Learned estimates of DFT results for real and hypothetical materials:

Within ML-r2SCANh, La6MoO12 (P-1, no. 2) (remark: without LO-TO splitting) is found to have a highest zone-center phonon frequency of 744 cm-1.
Within ML-r2SCAN+rVV10, F-43m YNiBi (110) covered by P-62m CaP (10-10) (remark: this method failed a lab check) is found to have a work of separation of 1.7 J/m².
Within ML-r2SCAN+rVV10, I4/mcm Co2B (101) covered by Fm-3m MgS (100) (remark: this method failed a lab check) is found to have a work of separation of 1.5 J/m².
R-3m KLaTe2 (10-11)/I-42d SiO2 (110) was studied in ML-r2SCAN+rVV10 with HSE06 band edges, where its valence offset (film less substrate) equals 4.4 eV.
Within ML-DFT (r2SCAN), non-crystalline silicon strontium aluminum oxide (Sr/(Si+Sr+Al) = 0.25, Al/(Si+Sr+Al) = 0.2) (remark: a learned potential made the glass) is found to have a predicted gap with tail states of 4.4 eV.
C15H22O2 (Pban, no. 50) was studied in ML-evGW0, where its predicted band gap equals 6.8 eV.
amorphous Ge62Sr38 oxide was studied in ML-r2SCAN with HSE06's shift (remark: a learned potential made the glass; this method failed a lab check), where its predicted Tauc gap equals 4.4 eV.
Within ML-DFT (r2SCAN), Ca2La3Sc2Sn4Y7 (R-3m, no. 166) is found to have a formation energy of -0.4 eV/atom.
Be2Ga2LaO8Y (110) (Pmc21, no. 26) was studied in ML-DFT (r2SCAN), where its ionization energy equals 6.0 eV.
A dilute Ag solute in W (Fm-3m) was studied in ML-DFT (r2SCAN), where its heat of solution from its element equals 2.6 eV.
a MgIr2/6H-SiC (0001) Schottky junction was studied in ML-DFT (r2SCAN), where its interface energy equals 1.0 J/m².
Ir2NiSc (110) (P4/mmm, no. 123) was studied in ML-DFT (r2SCAN), where its surface energy equals 2.3 J/m2.